Output of a DFT surrogate for possibly hypothetical materials:

ML-hybrid DFT (HSE06) gives Ga2MgPo4 (space group #82) an estimated Eg (direct) of 1.1 eV.
ML-r2SCAN+rVV10 predicts that P2TeO8 (space group C2/m) has an estimated Eg (direct) of 2.6 eV.
ML-r2SCAN+rVV10 gives sodium yttrium sulfide (space group #92) an estimated Eg (direct) of 2.8 eV.
ML-hybrid DFT (HSE06) gives cesium uranyl chloride (space group #14) an estimated Eg (direct) of 4.0 eV.
ML-r2SCAN+rVV10 predicts that Tl9Th6Na2KP18 (space group #160) has an estimated Eg (direct) of 0.9 eV.
ML-r2SCAN+rVV10 predicts that HgZnAl4Ge2O10 (space group #2) has an estimated Eg (direct) of 2.9 eV.
ML-r2SCAN+U gives WScCrO6 (space group #102) an estimated Eg (direct) of 2.2 eV.
ML-hybrid DFT (HSE06) predicts that FeYH5 (space group #62) has an estimated Eg (direct) of 2.8 eV.
ML-HSE06+D3 gives phosphorus trifluoride (space group #186) an estimated Eg (direct) of 7.4 eV.
ML-r2SCAN+rVV10 predicts that C12F12SbI3N2 (space group #2) has an estimated Eg (direct) of 2.0 eV.
ML-GW (G₀W₀@r2SCAN) gives Bi2CaS4 (space group #166) an estimated Eg (direct) of 2.0 eV.
ML-hybrid DFT (HSE06) gives YLuAl2O6 (space group P21/m) an estimated Eg (direct) of 7.2 eV.
ML-hybrid DFT (HSE06) gives CaO2 (space group Immm) an estimated Eg (direct) of 4.7 eV.
ML-hybrid DFT (HSE06) gives C18H38CuAs14Ca (space group #2) an estimated Eg (direct) of 1.6 eV.
ML-hybrid DFT (HSE06) predicts that TiScNaO4 (space group #13) has an estimated Eg (direct) of 4.9 eV.
ML-DFT (r2SCAN) predicts that Lu2BeTe4 (space group Pnma) has an estimated Eg (direct) of 1.3 eV.